Machine-learning estimates, not calculations

[surrogate r²SCAN+rVV10] cubic ZrRu(110)/orthorhombic SrZrO3(001) interface (remark: this method failed a lab check: work of separation): work of interfacial separation = 2.38 J/m²
[surrogate r²SCAN+rVV10] body-centered cubic Ta(111)/rhombohedral RbHoSe2(10-14) interface (remark: this method failed a lab check: work of separation): work of interfacial separation = 1.42 J/m²
[surrogate r²SCAN+rVV10] rhombohedral PdCoO2(0001)/CsCl-type HoRh(110) interface: work of interfacial separation = 4.63 J/m²
[surrogate r²SCAN+rVV10] P4/mbm Mo3B2(201) on P63/mmc NbSe2(0001): work of interfacial separation = 1.74 J/m²